Machine-learning estimates, not calculations

## alpha-quartz SiO2, 1NN complex of N substituting for O with the Si monovacancy
estimated HSE06 results
binding energy, neutral complex from neutral partners: 3.3 eV

## 3C-SiC (space group F-43m), Cl on C's site next to N on C's site
ML-predicted HSE06 results
fixed-charge binding energy for Cl_C(+1) + N_C(+1) + 2 e⁻ → Cl_C–N_C(0): 0.19 eV

## wurtzite GaN, one I atom in place of a host N atom with one Ga atom in an interstitial position as its nearest neighbour
ML-HSE06 results
binding energy (positive if they attract) (I_N(+2) + Ga_i(+1) → I_N–Ga_i(+3)): -0.81 eV

## baddeleyite-type HfO2, Mn_Hf-Li_i complex
estimated HSE06 results
fixed-charge binding energy for Mn_Hf(0) + Li_i(+1) → Mn_Hf–Li_i(+1): 0.37 eV